Surrogate-model predictions

1. monoclinic ZrO2, 1NN complex of S on the O sublattice with an interstitial Fe atom: surrogate HSE06 (remark: shallow levels aren't counted) ε(+6/+5) above the valence band maximum 0.97 eV
2. Al2O3 (space group R-3c), Se on interstitial sites carrying total charge +6, corundum: ML-predicted r2SCAN diffusion barrier 4.56 eV